ML-r2SCAN+rVV10 predicts that melt-quenched amorphous Zn0.46In0.34Ge0.2O1.37 (remark: a learned potential made the glass) has a formation energy of -1.69 eV/atom.
ML-r2SCAN+rVV10 predicts that melt-quenched amorphous Ge0.3Se0.28S0.42 (remark: a learned potential made the glass) has a formation energy of -0.22 eV/atom.
ML-r2SCAN+rVV10 gives melt-quenched amorphous Si0.44In0.34La0.22O1.72 (remark: a learned potential made the glass) a formation energy of -2.79 eV/atom.
ML-r2SCAN+rVV10 gives melt-quenched amorphous In0.11As0.04Te0.07Se0.78 (remark: a learned potential made the glass) a formation energy of -0.08 eV/atom.
ML-r2SCAN+rVV10 gives melt-quenched amorphous Al0.44C0.56 (2.471 g/cm3) (remark: a learned potential made the glass) a formation energy of 0.24 eV/atom.
ML-r2SCAN+rVV10 gives melt-quenched amorphous Cr0.06Si0.88N0.06 (2.227 g/cm3) (remark: a learned potential made the glass) a formation energy of 0.17 eV/atom.
ML-r2SCAN+rVV10 gives melt-quenched amorphous Si0.54Ba0.22Zr0.12Ti0.12O1.78 (remark: a learned potential made the glass) a formation energy of -3.21 eV/atom.
ML-r2SCAN+rVV10 gives amorphous Hf79Al21 oxynitride with 44% N (remark: a learned potential made the glass) a formation energy of -2.72 eV/atom.
ML-r²SCAN gives a-Ni0.64Co0.12Al0.06P0.18 (remark: a learned potential made the glass) a formation energy of -0.28 eV/atom.
ML-r2SCAN+rVV10 predicts that melt-quenched amorphous Ge0.26As0.22Te0.52 (remark: a learned potential made the glass) has a formation energy of 0.08 eV/atom.
ML-r2SCAN+rVV10 predicts that melt-quenched amorphous Al0.13Ge0.55Se0.32 (remark: a learned potential made the glass) has a formation energy of -0.21 eV/atom.
ML-r2SCAN+rVV10 gives amorphous Zr38Ti23Sc20Y19 oxide (remark: a learned potential made the glass) a formation energy of -3.67 eV/atom.